{"compound": "Ge₂SiO₆", "space_group": "Immm", "method": "ML-r2SCAN", "mean lattice thermal conductivity with one isotope of each element at 300 K by the Boltzmann equation in r2SCAN [W/(m K)]": 10.5}
{"compound": "RuNb4S8", "space_group": "P63/mmc", "method": "ML-r2SCAN", "plasma frequency [eV]": 1.62}
{"compound": "AgBiOS(1 0 1)", "space_group": "P4/nmm", "system": "from the bulk band edges", "method": "ML-HSE06", "ionization energy [eV]": 5.01}
{"compound": "a-Fe₀.₅₉Co₀.₂₄Zn₀.₁₇", "method": "ML-r2SCAN", "remark": "a learned potential made the glass", "formation energy [eV/atom]": 0.08}
{"compound": "Bi₃In₃Te₄S₂", "space_group": "P3m1", "method": "ML-r2SCAN+D4", "estimated band gap [eV]": 0.10}
{"compound": "VIr/GaN (0001) contact", "method": "ML-r2SCAN", "interface energy [J/m²]": 1.09}
{"compound": "Sn₀.₀₃₁₂₅Si₀.₉₆₈₇₅/In₀.₄₃₇₅Al₀.₅Ga₀.₀₆₂₅As₀.₇₅Sb₀.₂₅ heterojunction, pseudomorphic on Si(001)", "method": "ML-HSE06 with spin–orbit coupling", "remark": "this method failed a lab check", "electron barrier from the first layer into the second [eV]": 0.23}
{"compound": "Fm-3m CoSi2(110) on I41/amd Mg2NF(101)", "method": "ML-r2SCAN+rVV10 with HSE06 band edges", "remark": "this method failed a lab check", "electron barrier [eV]": 2.12}
{"compound": "K2BeSnTe4", "space_group": "I-42m", "system": "K on Te's site", "method": "ML-r2SCAN with HSE06 band edges", "remark": "further charges may be stable", "transition level above valence band (+1/0) [eV]": 0.90}
{"compound": "melt-quenched amorphous Zr₀.₄₁Ta₀.₃Si₀.₂₂Y₀.₀₇O₂.₁₁₅", "method": "ML-r2SCAN+rVV10", "remark": "a learned potential made the glass", "Young's modulus [GPa]": 100}
{"compound": "CaY6Nb6O18", "space_group": "R-3", "method": "ML-HSE06", "estimated band gap [eV]": 1.89}
{"compound": "Bi (0001) coating on YF₃ (111)", "method": "ML-r2SCAN+rVV10 with HSE06 band edges", "electron barrier [eV]": 4.25}
{"compound": "Cu₄Te₁₂P₃Pt₂", "space_group": "P1", "method": "ML-r2SCAN", "bulk modulus [GPa]": 34.6}
{"compound": "Ga₄Ca₃O₉", "space_group": "P1̄", "method": "ML-r2SCAN", "hole mass [m_e]": 10.5}
{"compound": "V₃FeZn₂O₈", "space_group": "R3̄m", "method": "ML-HSE06", "electronic permittivity": 4.75}
{"compound": "Nb dissolved in W at 650 K", "method": "ML-r2SCAN", "free energy of segregation to grain boundaries [eV]": -0.32}